According to ML-r2SCAN+rVV10, the BiVO₄(010) (C2/c)/HfS₂(0001) (P-3m1) interface (remark: this method failed a lab check) has a work of separation per unit area of 0.30 J/m^2.